formula, space group, case, theory, remark, result
a-As–Te (9 at.% As and 91 at.% Te), -, -, ML-r2SCAN with HSE06's shift, a learned potential made the glass; this method failed a lab check, estimated Tauc gap 0.5 eV
Rh(111) on MoO2(100) (tugarinovite structure), -, -, ML-r2SCAN+rVV10, this method failed a lab check, work of separation 2.0 J/m²
AgAl2LiTe4 (110) surface, "I-4, tetragonal", from the bulk band edges, ML-HSE06, -, ionization energy 5.9 eV
Al2AsP, P-4m2, interstitial H, "an ML model of the study of a defect (r2SCAN, against HSE06's band edges)", further charges may be stable, "defect's formation energy in mid-gap, under the growth that favours it 1.9 eV"
Al6O (2-1-12) surface, "P-31m, trigonal", -, ML-r2SCAN, -, surface energy 0.8 J/m²
Cs8TeSe3, Pm, (10-1) surface, ML-r2SCAN, -, surface energy 0.2 J/m²
amorphous tin lead oxide (Pb/(Sn+Pb) = 0.26), -, -, ML-r2SCAN, a learned potential made the glass, static dielectric constant 16
H6O6PbRb2, "P4_222, tetragonal", -, ML-r2SCAN+rVV10, -, electron effective mass 0.6 electron masses
junction between Si1−xGex (x = 0.21875) and Si1−xGex (x = 0.03125) on Si0.6875Ge0.3125(001), -, -, ML-HSE06 + spin-orbit coupling, this method failed a lab check, hole barrier from the first layer into the second 0.1 eV
"amorphous hafnium aluminum lanthanum oxide (Al/(Hf+Al+La) = 0.36, La/(Hf+Al+La) = 0.06)", -, -, ML-r2SCAN with HSE06's shift, a learned potential made the glass; this method failed a lab check, estimated Tauc gap 5.7 eV
Ta2Si on c-BN(001), -, -, ML-r2SCAN with HSE06 band edges, this method failed a lab check, electron barrier 3.0 eV
SiV2, "I4/mcm, tetragonal", -, ML-r2SCAN, -, mean linear thermal expansion at 300 K 7 ppm/K